Estimates, from a fitted model

Caption: Fe₁.₈₉Cu₀.₁₁O₃ (R3̄c, No. 167) unit cell. ML-estimated band-gap energy: 2.24 eV.